At the ML-r²SCAN+rVV10 level, HgCdTe2 (space group Pbcn) shows a hole effective mass of 0.60 m0.

According to ML-r2SCAN meta-GGA, magnetoplumbite-type BaGa12O19 has a hole effective mass of 3.14 m0.